- La3Zn2Pd3Pt6Au4 [No. 4]: ML-r2SCAN plasmonic FOM (−Re ε/Im ε) at 633 nm 0.09
- Nb5Ti4Zn [No. 123]: ML-r2SCAN plasmonic FOM (−Re ε/Im ε) at 633 nm 0.27
- VB [I41/amd]: ML-r2SCAN plasmonic FOM (−Re ε/Im ε) at 633 nm 0.00
- Ca5Au4Ga4 [No. 87]: ML-r2SCAN plasmonic FOM (−Re ε/Im ε) at 633 nm 0.49
- Li3NiRh [No. 11]: ML-r2SCAN plasmonic FOM (−Re ε/Im ε) at 633 nm 0.32
- Ca2Al3Au4 [No. 69]: ML-r2SCAN plasmonic FOM (−Re ε/Im ε) at 633 nm 0.68
- Li3NbNi8O11 [F-43m]: ML-r2SCAN plasmonic FOM (−Re ε/Im ε) at 633 nm 0.00
- Ti3Nb2Mn5 [No. 8]: ML-r2SCAN plasmonic FOM (−Re ε/Im ε) at 633 nm 0.01
- Hf6Al6PdRu4Au [No. 123]: ML-r2SCAN plasmonic FOM (−Re ε/Im ε) at 633 nm 0.00
- InMgGa4 [No. 71]: ML-r2SCAN plasmonic FOM (−Re ε/Im ε) at 633 nm 0.71
- Ba2Mg3Zr2NbCu [No. 47]: ML-r2SCAN plasmonic FOM (−Re ε/Im ε) at 633 nm 0.28
- rhodplumsite (Rh3Pb2S2): ML-r2SCAN plasmonic FOM (−Re ε/Im ε) at 633 nm 0.07